| Compound | Symmetry | Theory | Plasma energy [eV] |
|---|---|---|---|
| In2CoGe5Pd11 | R3m | ML-r²SCAN | 3.41 |
| Ba4SnB12P2Pt17 | P4/mmm | ML-r²SCAN | 3.45 |
| Mg₆ScS₈ | Fm3̄m | ML-r²SCAN | 1.72 |
| Y15Mg9Al6Zn5Cu10 | C222 | ML-r²SCAN | 2.40 |
| YMgGaAg₂ | Pm | ML-r²SCAN | 4.38 |
| VNi₃Pt₃ | P6₃/m | ML-r²SCAN | 2.76 |
| SrPdIn₃ | I4mm | ML-r²SCAN | 5.64 |
| Tm₂Au₃Ga₆ | P6̄2m | ML-r²SCAN | 3.82 |